Rough figures, taken from calculations and perturbed at random.

With the approximate DFT-r2SCAN functional, the shift of the band offsets (GaP less Si) for the O interstitial at the interface between GaP and the Si(001) substrate (1.69×10¹⁴ per cm²) works out to about 0.04 eV.
For a GaAs/Al0.75In0.25P heterostructure grown on GaAs(001), approximate HSE06 + SOC gives the electron barrier from the first layer into the second as -0.10 eV.
For a defect pair of a substitutional N dopant and a substitutional N dopant in Ge (germanium), the binding energy (positive if they attract) (between neutral defects) expected from approximate DFT-HSE06 is about 2.01 eV.
If approximate DFT-r2SCAN is used for Mg in place of Ge or Si at the interface of Si0.75Ge0.25 on Si(001) (1.69×10¹⁴ per cm²) (remark: the alloy is an ordered stand-in), the resulting energy relative to the main interface site (in place of Si, in the interior of Si0.75Ge0.25) is about -0.10 eV.
What does approximate DFT-r2SCAN give for the migration barrier (in all three dimensions) of migration of the Fe interstitial in Sc2O3 (scandium oxide) (Ia-3, bixbyite, 3+ charge state, unpaired electrons: 5)? about 1.69 eV.
The transition level above valence band (-1/-3) for a defect pair of an Y atom occupying a Hf lattice site and a Mg atom occupying a Hf lattice site in HfO2 (hafnium oxide) (Pca2_1), according to approximate DFT-r2SCAN, is 0.2 eV.
Density functional theory with approximate DFT-HSE06 puts the transition level above valence band (+1/0) for Al on Sc's site next to a vacancy of O in cubic Sc2O3 (Ia-3) at 4.25 eV.
Density functional theory with approximate r2SCAN+rVV10 with HSE06 band edges puts the electron barrier from the lower sheet into the upper for a MoSi2N4/HfSe3 van der Waals heterostructure at about 0.8 eV.
